Ge3N4 in Fd-3m, Se on N's site
functional: ML-HSE06
remark: further charges may be stable
transition level above valence band (+1/0): 3.30 eV

AgGaP2Se6 in P-31c, no. 163, F_Se center
functional: ML-r²SCAN+rVV10 with HSE06 band edges
remark: further charges may be stable
transition level above valence band (+1/0): 0.70 eV

FrTaTeO6 in P1, interstitial Fr
functional: ML-HSE06
remark: further charges may be stable
transition level above valence band (+1/0): 3.51 eV

Mg6TiO8 in Fm-3m, no. 225, Y_Ti center
functional: ML-r²SCAN with HSE06 band edges
remark: further charges may be stable
transition level above valence band (+1/0): 0.75 eV

MgSr3Te4 in I-42m, Co on Mg's site
functional: ML-r²SCAN+rVV10 with HSE06 band edges
remark: further charges may be stable
transition level above valence band (+1/0): 0.29 eV

Ca3NiO4 in Cmmm, no. 65, Ni_i center
functional: ML-HSE06
remark: further charges may be stable
transition level above valence band (+1/0): 3.05 eV

Sr2BiAlSe5 in Cmc21, no. 36, La_Sr center
functional: ML-HSE06
remark: further charges may be stable
transition level above valence band (+1/0): 2.15 eV

Al6As4O15 in C2/c, no. 15, V_O center
functional: ML-HSE06
remark: further charges may be stable
transition level above valence band (+1/0): 2.13 eV

AlTaO4 in C2/m, no. 12, Ir_Al center
functional: ML-r²SCAN with HSE06 band edges
remark: further charges may be stable
transition level above valence band (+1/0): 2.73 eV

La4Ir6O19 in I23, Zr on La's site
functional: ML-DD-RSH-CAM
remark: further charges may be stable
transition level above valence band (+1/0): 1.15 eV

BaCO3 in Pmmn, interstitial Li
functional: ML-HSE06
remark: further charges may be stable
transition level above valence band (+1/0): 5.04 eV

KTbZnSe3 in Cmcm, Tb on K's site
functional: ML-HSE06
remark: further charges may be stable; 4f levels left out
transition level above valence band (+1/0): 2.47 eV